ML-r²SCAN+rVV10 with HSE06 band edges gives TaIr3(111) (Pm-3m)/SnSe2(0001) (P-3m1) (remark: this method failed a lab check) an n-type Schottky barrier of 0.21 eV.

ML-r²SCAN+rVV10 with HSE06 band edges gives Pm-3m RuAl(100) on Fm-3m SrSe(100), fit 2 (remark: this method failed a lab check) an n-type Schottky barrier of 0.69 eV.

ML-r²SCAN+rVV10 with HSE06 band edges gives C2/m Nb6C5(11-1) on I4/mmm Ba4Sb2O(101) (remark: this method failed a lab check) an n-type Schottky barrier of 0.02 eV.

ML-r²SCAN+rVV10 with HSE06 band edges gives P-3m1 NiTe2(0001) on Fm-3m Na2Te(111) (remark: this method failed a lab check) an n-type Schottky barrier of 2.13 eV.

ML-r²SCAN+rVV10 with HSE06 band edges gives NbAs2(20-1) (C2/m)/InSb(100) (F-43m) (remark: this method failed a lab check) an n-type Schottky barrier of 0.02 eV.

ML-r²SCAN+rVV10 with HSE06 band edges gives LaMg(100) (Pm-3m)/LaAlO3(110) (Pm-3m) (remark: this method failed a lab check) an n-type Schottky barrier of 0.44 eV.

ML-r²SCAN+rVV10 with HSE06 band edges gives MnPt(110) (P4/mmm)/SrO(100) (Fm-3m), fit 2 (remark: this method failed a lab check) an n-type Schottky barrier of 1.89 eV.

ML-r²SCAN+rVV10 with HSE06 band edges gives Ru(10-10) (P63/mmc)/InGaSb2(100) (P-4m2) [zincblende (110)] (remark: this method failed a lab check) an n-type Schottky barrier of -0.13 eV.

ML-r²SCAN+rVV10 with HSE06 band edges predicts that Ir(110) (Fm-3m)/Li2AgSb(110) (F-43m) (remark: this method failed a lab check) has an n-type Schottky barrier of 0.88 eV.

ML-r²SCAN+rVV10 with HSE06 band edges gives Sc2C(0001) (P-3m1)/MgTe(110) (F-43m) (remark: this method failed a lab check) an n-type Schottky barrier of 0.65 eV.

ML-r²SCAN+rVV10 with HSE06 band edges predicts that La(111) (Fm-3m)/LaYO3(100) (Pnma) (remark: this method failed a lab check) has an n-type Schottky barrier of 1.75 eV.

ML-r²SCAN+rVV10 with HSE06 band edges gives P-6m2 WC(10-11) on Aem2 Bi2TeO5(100), fit 2 (remark: this method failed a lab check) an n-type Schottky barrier of 1.04 eV.

ML-r²SCAN+rVV10 with HSE06 band edges gives Mo3Ga(100) (Pm-3n)/Si2N2O(110) (Cmc21) (remark: this method failed a lab check) an n-type Schottky barrier of 3.67 eV.

ML-r²SCAN+rVV10 with HSE06 band edges predicts that Au(111) (Fm-3m)/ZnSiN2(100) (Pna21) (remark: this method failed a lab check) has an n-type Schottky barrier of 2.72 eV.

ML-r²SCAN+rVV10 with HSE06 band edges gives Co2MnGe(100) (Fm-3m)/BN(110) (F-43m) (remark: this method failed a lab check) an n-type Schottky barrier of 3.13 eV.

ML-r²SCAN+rVV10 with HSE06 band edges gives Pt(110) (Fm-3m)/LaFeO3(100) (Pnma) (remark: this method failed a lab check) an n-type Schottky barrier of 1.96 eV.

ML-r²SCAN+rVV10 with HSE06 band edges predicts that Co(0001) (P63/mmc)/Sb2Se3(100) (Pnma) (remark: this method failed a lab check) has an n-type Schottky barrier of 0.54 eV.

ML-r²SCAN+rVV10 with HSE06 band edges predicts that Au(100) (Fm-3m)/Cu3VSe4(100) (P-43m), fit 2 (remark: this method failed a lab check) has an n-type Schottky barrier of 0.76 eV.

ML-r²SCAN+rVV10 with HSE06 band edges predicts that CuAl2(101) (I4/mcm)/InNbO4(010) (P2/c) (remark: this method failed a lab check) has an n-type Schottky barrier of 0.66 eV.

ML-r²SCAN+rVV10 with HSE06 band edges gives Nb4O5(100) (P42/nmc)/GeF2(011) (P212121) (remark: this method failed a lab check) an n-type Schottky barrier of 2.41 eV.

ML-r²SCAN+rVV10 with HSE06 band edges predicts that Mo2N(101) (I41/amd)/NaErS2(10-14) (R-3m), fit 2 (remark: this method failed a lab check; 4f levels left out) has an n-type Schottky barrier of 0.62 eV.

ML-r²SCAN+rVV10 with HSE06 band edges gives Ag3Sn(001) (Pmmn)/4H SiC(10-10) (remark: this method failed a lab check) an n-type Schottky barrier of 1.88 eV.

ML-r²SCAN+rVV10 with HSE06 band edges gives TiGe2(010) (Fddd)/BeSe(110) (F-43m) (remark: this method failed a lab check) an n-type Schottky barrier of 1.51 eV.

ML-r²SCAN+rVV10 with HSE06 band edges predicts that Pm-3m SmRh(110) on Fm-3m CaS(100) (remark: this method failed a lab check; 4f levels left out) has an n-type Schottky barrier of 0.46 eV.